Surrogate-model predictions

wurtzite AlN, vacancy of N next to interstitial C / ML-HSE06 (remark: shallow levels aren't counted) / +3/+2 thermodynamic level below the CBM 4.7 eV